Surrogate-model predictions

crystal; space group; system; theory; remark; result
AlN; P63mc; interstitial silicon diffusion, wurtzite, charge +2; ML-predicted HSE06; -; activation energy for migration 1.37 eV
zinc-blende GaAs; -; Br on As's site next to Se on As's site; estimated HSE06; -; Fermi-level-dependent binding energy at the valence band's top -0.51 eV
rhombohedral LaAlO3; R-3c; Fe on the La site next to substitutional Zn on the Al sublattice; estimated HSE06; -; binding energy associated with Fe_La(-2) + Zn_Al(-1) → Fe_La–Zn_Al(-3) -0.11 eV
bulk 2H-WSe2; -; Re at a site normally held by W directly beside one Ge atom in place of a host W atom; ML-HSE06; shallow levels aren't counted; 0/-1 charge-state transition energy above the VBM 0.35 eV
wurtzite ZnO; -; In_Zn substitution next to niobium at a zinc site; surrogate HSE06; shallow levels aren't counted; +4/+3 ionization level above the VBM 1.1 eV
hexagonal La2O3; -; C_O-V_O pair; ML-estimated HSE06; -; binding energy of the neutral pair 2.36 eV
HfZrO4; Pc; P at a site normally held by Hf and Na on the Hf sublattice side by side, an ordered alloy; estimated HSE06; -; binding energy at E_F = the conduction band's bottom -0.74 eV
antiferrodistortive SrTiO3; -; Y substituting for Sr in the first coordination shell of a single C atom replacing O; estimated HSE06; shallow levels aren't counted; +1/-1 level relative to the VBM 2.69 eV
wurtzite GaN; -; Mg_Ga-H_i pair; ML-HSE06; -; binding energy associated with Mg_Ga(-1) + H_i(+1) → Mg_Ga–H_i(0) 1.12 eV
bixbyite In2O3; Ia-3; Si in place of one O atom paired with Zr in place of one In atom; estimated HSE06; -; binding energy of the complex formed via Si_O(0) + Zr_In(+1) → Si_O–Zr_In(+1) 0.13 eV
baddeleyite-type HfO2; -; V_O-Co_i complex; surrogate HSE06; shallow levels aren't counted; distance of the +5/+4 level below the conduction band 4.81 eV
CaF2; Fm-3m; Si substituting Ca and migrating via a Ca vacancy, q = 0, fluorite-type; ML-r2SCAN; -; migration energy 1.99 eV